Surrogate-model predictions

## hexagonal La2O3, C on O's site next to Si on La's site
ML-predicted HSE06 results
binding energy, neutral complex from neutral partners: 3.08 eV

## HfSiO4 in I41/amd, Ge_Si-Ta_Hf complex
estimated HSE06 results
fixed-charge binding energy (q = +1): 0.08 eV

## beta-Si3N4 in P63/m, nearest-neighbour pair of an extra N atom between lattice sites and an interstitial O atom
ML-estimated HSE06 results
pair binding energy for a Fermi level at the conduction band's bottom: -1.48 eV

## diamond cubic silicon in Fd-3m, vanadium at an interstitial site paired with a substitutional tin atom
estimated HSE06 results
pair binding energy (Sn_Si⁰ + vanadium_i²⁺ ⇌ (Sn_Si-vanadium_i)²⁺, > 0 is attractive): 0.13 eV

## rock-salt MgO, substitutional S on the O site immediately neighbouring the Sc-on-Mg substitution
ML-predicted HSE06 results
equilibrium binding energy at the valence band's top: -1.06 eV

## monoclinic ZrO2 in P21/c, substitutional Ba on the Zr site next to an extra Cl atom between lattice sites
estimated HSE06 results
stabilization energy of the pair in Ba_Zr(-2) + Cl_i(+1) → Ba_Zr–Cl_i(-1): 1.14 eV

## SiGe, ordered as zinc blende (the real alloy is random), complex of Ga replacing a Ge atom and P in place of one Si atom
ML-HSE06 results
energy released by the reaction Ga_Ge(-1) + P_Si(+1) → Ga_Ge–P_Si(0): 0.63 eV

## Si2N2O in Cmc21, N on O's site next to interstitial vanadium (V, which isn't a vacancy)
estimated HSE06 results
association energy for (N_O-vanadium_i)′ from N_O′ + vanadium_i^{×} (positive if bound): 0.54 eV

## cubic diamond (C), nearest-neighbor pair of a Ni_i interstitial and P replacing a C atom
surrogate HSE06 results
neutral binding energy: 2.02 eV

## low quartz (SiO2), V_O-F_i pair
estimated HSE06 results
E_B (neutral): 3.03 eV

## rutile GeO2, one Co atom in an interstitial position adjacent to P on the O sublattice
ML-predicted HSE06 results
binding energy of the complex formed via P_O(+1) + Co_i(+2) → P_O–Co_i(+3): 0.34 eV

## wurtzite ZnO in P63mc, complex of a Be_Zn substitution and a Ga atom occupying a Zn site
surrogate HSE06 results
binding energy, neutral complex from neutral partners: -0.01 eV

## m-HfO2, Sr on Hf's site next to interstitial Cr
ML-predicted HSE06 results
energy released by the reaction Sr_Hf(0) + Cr_i(+3) → Sr_Hf–Cr_i(+3): 1.17 eV

## rhombohedral perovskite LaAlO3, K on Al's site next to Zr on La's site
ML-estimated HSE06 results
binding energy (positive if they attract) (between neutral defects): 4.31 eV

## beta-Ga2O3, C on Ga's site next to a vacancy of Ga
ML-estimated HSE06 results
binding energy at E_F = mid-gap: 1.98 eV

## cubic Sc2O3 in Ia-3, Mg at a site normally held by Sc adjacent to a single Sr atom replacing Sc
ML-HSE06 results
binding energy with pair and constituents neutral: 0.98 eV

## 3C-SiC, B_Si-Zr_C pair
surrogate HSE06 results
binding energy (attraction positive) for B_Si(0) + Zr_C(+2) → B_Si–Zr_C(+2): 2.89 eV

## wurtzite AlN, Ba substituting for Al paired with interstitial N
surrogate HSE06 results
charge-conserving binding energy for Ba_Al(-1) + N_i(+1) → Ba_Al–N_i(0): 1.34 eV

## 2H-WSe2, complex of a fluorine atom occupying a selenium site and a N_i interstitial
ML-predicted HSE06 results
charge-neutral pair binding energy: 1.44 eV

## zinc-blende ZnSe, arsenic atom occupying a zinc site beside aluminum at a zinc site
estimated HSE06 results
pair binding energy at total charge 0: 0.6 eV

## theta-Al2O3, C_Al-Hf_Al complex
estimated HSE06 results
binding energy for C_Al(-1) + Hf_Al(0) → C_Al–Hf_Al(-1): 1.86 eV

## wurtzite GaN in P63mc, complex of Y substituting for Ga and Ge substituting for Ga at nearest-neighbour separation
estimated HSE06 results
neutral-state association energy: 0.06 eV

## InGaZnO4 in P2/m, Fe on Zn's site next to P on In's site, an ordered alloy
surrogate HSE06 results
binding energy of the complex formed via Fe_Zn(0) + P_In(+2) → Fe_Zn–P_In(+2): 0.19 eV

## bixbyite In2O3 in Ia-3, Be_In-Be_In pair
estimated HSE06 results
binding energy of the neutral pair: 0.96 eV

## HfZrO4 in Pc, nearest-neighbor pair of interstitial Fe and a La atom occupying a Hf site, an ordered alloy
ML-estimated HSE06 results
energy gain upon La_Hf(-1) + Fe_i(+3) → La_Hf–Fe_i(+2): 0.74 eV

## wurtzite BeO in P63mc, Mo_Be-Cu_i pair
surrogate HSE06 results
energy released by the reaction Mo_Be(-3) + Cu_i(-1) → Mo_Be–Cu_i(-4): 1.02 eV

## cubic GaAs, F in place of one As atom next to a Cu interstitial
surrogate HSE06 results
complex binding energy for total charge -1: 1.58 eV

## cubic BAs, Mo on B's site next to interstitial Fe
ML-HSE06 results
Fermi-level-dependent binding energy at the conduction band's bottom: 0.68 eV

## cuprite Cu2O, Fe interstitial next to the As_O substitutional defect
ML-estimated HSE06 results
binding energy at E_F = the valence band's top: 0.71 eV

## zinc-blende ZnTe, nearest-neighbour pair of C at a site normally held by Zn and Ta occupying one Zn site
surrogate HSE06 results
equilibrium binding energy at mid-gap: 0.44 eV

## zinc-blende InP in F-43m, nearest-neighbor pair of a Cl_i interstitial and a N atom occupying a P site
ML-predicted HSE06 results
binding energy (positive if they attract) (Fermi level at the valence band's top): 0.73 eV

## 2H-MoS2 in P63/mmc, Sr replacing a Mo atom paired with interstitial F
ML-HSE06 results
reaction energy gain for Sr_Mo(0) + F_i(-1) → Sr_Mo–F_i(-1): 1.08 eV